Learned estimates of DFT results for possibly hypothetical materials (not simulated directly).

We ran ML-r2SCAN+U on the (010) surface of La2NiTe3PdO12 in Pc (from the bulk band edges) and found that its ionization energy is 5.9 eV.

We ran ML-r2SCAN on W2RuN in P-6m2 and found that its shear modulus is 201 GPa.

We ran ML-r2SCAN+rVV10 on amorphous 65.5ZnO–21.2Ga2O3–13.3WO3 (mol%) (remark: a learned potential made the glass) and found that its Young's modulus is 84 GPa.

When RbHoSe2(10-14) [R-3m] covered by Cd(0001) [P63/mmc], lattice match 2 is calculated with ML-r2SCAN+rVV10 (remark: this method failed a lab check), the work of separation is 0.5 J/m².

We ran ML-HSE06 on Eu on Sc's site in ScBO3 in R-3c (remark: further charges may be stable) and found that its transition level above valence band (0/-1) is 4.4 eV.

We ran ML-r2SCAN+rVV10 on the (112) surface plane of Zn3TeSe2 in I-4m2, No. 119 and found that its surface energy is 0.5 J/m².

When amorphous Sn36Si36Zn20Sb8 oxide is calculated with ML-r2SCAN+rVV10 (remark: a learned potential made the glass), the formation energy is -2.1 eV/atom.

When a neutral O vacancy in TiMnB2O6 in P21 (O-rich) is calculated with ML-r2SCAN, the formation energy is 5.8 eV.

When a Co substitutional on Zn (CoZn) in trirutile ZnTa2O6 (in the growth limit that most favours this defect) is calculated with ML-r2SCAN with HSE06 band edges (remark: further charges may be stable), the formation energy with Fermi level in mid gap is -0.1 eV.

We ran ML-r2SCAN on PrTa3Mn2Be4Cu in R-3 (remark: 4f levels left out) and found that its estimated band gap is 0.0 eV.

When the (100) surface plane of Y2CO in I41/amd, No. 141 is calculated with ML-r2SCAN, the work function is 2.6 eV.

When a neutral vacant N site (VN) in Ta13W3N16 in R3m, No. 160 (in the nitrogen-rich limit) is calculated with ML-r2SCAN, the formation energy is 0.7 eV.